Machine-learning estimates, not calculations

formula & system & functional & remark & -3/-5 thermodynamic level below the CBM [eV] \\
\hline
Hf0.5Zr0.5O2 in hafnia's polar orthorhombic form, with Hf and Zr in alternate (001) planes & F-on-O substitution directly beside substitutional Fe on the Hf site & ML-predicted HSE06 & shallow levels aren't counted & 0 \\